# Machine-learning estimates for materials that may not exist

orthorhombic ZnLa (space group Cmcm, orthorhombic), La and Zn on each other's sites, charge: 0 by ML-DFT (r2SCAN) → formation energy of a close antisite pair 1.85 eV
hexagonal Ba3AsP2 (space group P-62m, hexagonal), P and Ba on each other's sites, charge: 0 by ML-r2SCAN+rVV10 → formation energy of a close antisite pair 5.51 eV